Values estimated by a neural network (not calculations)

Ni3CaO4 (#65) / ML-DFT (r2SCAN) / ε_inf: 5.28